Neural-network predictions for real and hypothetical materials (not first-principles results)

Cs6CaCl8 (R-3) by ML-r2SCAN+rVV10 → m$_e$* 0.46 m₀
LaLi$_3$Te$_3$ (R-3, rhombohedral) by ML-r2SCAN+rVV10 → m$_e$* 1.00 m₀
Bi$_4$GeO$_{15}$Si$_3$Zn (P2$_1$/m, monoclinic), carriers: electrons by ML-HSE06 with spin-orbit coupling where it matters, over all directions → m$_e$* 0.85 m₀
Ca2CdBr6 (C2/m) by ML-r2SCAN+rVV10 → m$_e$* 0.48 m₀